Neural-network predictions (not simulated directly).

According to ML-r²SCAN with HSE06 band edges, V3Pt/Si (001), with segregated Sn (remark: this method failed a lab check) has a Schottky barrier to the conduction band of 0.52 eV.
At the ML-r²SCAN with HSE06's shift level, glassy Ge–As–Te–Se (27 at.% Ge, 9 at.% As, 45 at.% Te and 19 at.% Se) (remark: a learned potential made the glass; this method failed a lab check) shows an estimated optical gap E_opt from Tauc extrapolation of 0.76 eV.
According to ML-r²SCAN, LaYF6 [Cmcm, no. 63] has a conduction-band effective mass of 26.7 mₑ.
According to ML-GGA-PBEsol, Ti2Mn2IrN [R3m, no. 160] has a room-temperature resistivity of 96 μΩ cm.
At the ML-r²SCAN level, a Re3In/a-Al2O3 stack (remark: a learned potential made the glass) shows a work of adhesion Wad for rigid separation of 0.63 J/m2.
At the ML-r²SCAN+rVV10 with HSE06 band edges level, ML SnS on an As (01-12) electrode (remark: this method failed a lab check) shows a Schottky barrier to the conduction band of 1.25 eV.
According to ML-r²SCAN, a crystalline V3MoC4/a-HfO2 stack (remark: a learned potential made the glass; this method failed a lab check) has a Φm,eff of 4.43 eV.
According to ML-r²SCAN+rVV10 with HSE06 band edges, P42/mnm MgF2(110) on Pa-3 PtP2(100), fit 4 has a VBM of MgF2 relative to PtP2 of -5.31 eV.
At the ML-r²SCAN+rVV10 level, Zn5Te4S [I41/a, no. 88] (remark: without LO-TO splitting) shows a top zone-centre optical mode of 290 1/cm.
According to ML-DD-RSH-CAM, V_O in erbium orthophosphate [I41/amd, no. 141] (remark: further charges may be stable; 4f levels left out) has an E(0/-) - E_VBM of 8.55 eV.
At the ML-r²SCAN level, Y2Zn6Ti [C2/m, no. 12] shows an estimated Eg of 0.00 eV.
According to ML-r²SCAN+rVV10, Pb2O3 (10-1) covered by AgGaSe2 (110) (remark: this method failed a lab check) has a work of interfacial separation of 1.08 J/m2.
At the ML-r²SCAN level, Zn2GaSbSe2 [Imm2] shows an ε∞ (r2SCAN) of 8.8.
According to ML-r²SCAN+rVV10 with HSE06 band edges, Ti (0001) on TiO2-terminated cubic perovskite-structured BaTiO3 (001) has a Schottky barrier to the conduction band of -0.11 eV.
According to ML-r²SCAN+rVV10, Pb2GeO5 [P21/c] has a compression modulus of 67 GPa.
According to ML-r²SCAN+rVV10, glassy Hf0.56Si0.33Nb0.11Ox (remark: a learned potential made the glass) has a tensile modulus of 102 GPa.
At the ML-HSE06+SOC level, the AlAs1−xPx (x = 0.1875)/Si1−xSnx (x = 0.03125) heterojunction grown on Ge(110) (remark: this method failed a lab check) shows a CBM of Si0.96875Sn0.03125 relative to AlAs0.8125P0.1875 of -0.34 eV.
According to ML-r²SCAN+rVV10, Cs2PbICl3 [I4mm, no. 107] has an estimated Eg of 2.84 eV.
According to ML-HSE, NaLiFe6O8 [P1, no. 1] has a high-frequency dielectric constant of 4.90.
According to ML-HSE, Br_S in KFePIrS3 [P1, no. 1] (remark: further charges may be stable) has an E(0/-) - E_VBM of 1.52 eV.
According to ML-r²SCAN+rVV10, BaSrCl4 [P212121] has a shear modulus of 14.5 GPa.
At the ML-r²SCAN with HSE06 band edges level, Be_Sr in Be2SrP2 [Pc, no. 7] (at the chemical potential limit most favorable to the defect) (remark: further charges may be stable) shows a defect formation energy at mid-gap of 1.81 eV.
According to ML-HSE, AlInSnTe4 [P-1, no. 2] has an estimated Eg of 0.86 eV.
At the ML-HSE06 on a learned potential's paths level, interstitial Al diffusion in Zn2AlAsS2 [P3m1, no. 156] (ion charge: 2, path: the easiest) shows a migration energy barrier of 0.95 eV.